Note: every value here is a machine-learned estimate of the named method's result; none was calculated or measured. Some random noise has been added.

If you need the defect-defect binding energy for substitutional Be on the Ge site immediately neighbouring the C_i defect in SiGe (F-43m) (remark: all defects neutral), estimated HSE06 gives 2.4 eV.
The estimated HSE06 neutral-state binding energy for Pt at an interstitial site with a single B interstitial as its nearest neighbour in silicon is about 1.4 eV.
Q: What is the estimated HSE06 binding energy (neutral pair relative to its separate neutral parts, positive if bound) for the 1NN complex of a vacancy on the Si sublattice with the Ta-on-Si substitution in Si (Fd-3m)? A: 3.1 eV.
Within estimated HSE06, the neutral-pair binding energy for silicon containing C on the Si sublattice and a substitutional Au atom as nearest neighbours comes to about -0.15 eV.
The short answer is that the estimated HSE06 neutral-state binding energy for the nearest-neighbour configuration of a single Hf interstitial and In occupying one Si site in SiGe, ordered as zinc blende (the real alloy is random) is about 1.3 eV.
At the estimated HSE06 level, the neutral complex binding energy for the 1NN complex of a single Ba atom replacing Si with H at an interstitial site in SiGe, ordered as zinc blende (the real alloy is random) is 2.2 eV.
